| compound | symmetry | functional | electron effective mass for density of states calculations [m₀] |
|---|---|---|---|
| Np3SbV6O24 | R3, No. 146 | ML-DFT (r2SCAN) | 8 |
| K3PaGe2O8 | P-3m1, No. 164 | ML-DFT (r2SCAN) | 33 |
| H13C9N11 | Cccm | ML-r²SCAN+rVV10 | 4 |
| Ca3Ti2VO9 | C2/m, No. 12 | ML-r²SCAN+U | 1.8 |
| CH8AsN3O4 | P21/c, No. 14 | ML-r²SCAN+rVV10 | 1.0 |
| InCN2 | Pnma, No. 62 | ML-r²SCAN+rVV10 | 1.4 |
| K5CaCu5O6 | C2/m | ML-r²SCAN+U | 1.4 |
| Be10H10N4NiSe4 | C2/c, No. 15 | ML-r²SCAN+rVV10 | 4 |
| BaTeO3 | C2, No. 5 | ML-DFT (r2SCAN) | 3 |
| Ba3V2As4O18 | Amm2, No. 38 | ML-DFT (r2SCAN) | 10 |
| K3GePPo7 | P-1, No. 2 | ML-r²SCAN+rVV10 | 0.6 |
| Y8Se3S9O48 | P1 | ML-DFT (r2SCAN) | 9 |
| NaTlSeO3 | P-1 | ML-DFT (r2SCAN) | 1.3 |
| C12H14AgN7O3 | C2/c, No. 15 | ML-r²SCAN+rVV10 | 8 |
| Mn3CaCoO6 | P-1 | ML-r²SCAN+U | 3 |
| RbNaYCl5 | C2/c, No. 15 | ML-r²SCAN+rVV10 | 2.7 |